Output of a DFT surrogate (not simulated directly).

According to ML-r2SCAN, Sc2MnIn (P4/mmm) has a formation energy from the elements of -0.3 eV/atom.

At the ML-r2SCAN level, In1 N1 Ti3 (Cmcm) shows a formation energy from the elements of -1.0 eV/atom.